Neural-network predictions for possibly hypothetical materials (not calculations).

Li$_{2}$GeBr$_{6}$ (P4$_{2}$/mnm, no. 136), absolute temperature 300 K by ML-r2SCAN -> κ$_{L}$,c 0.88 W/mK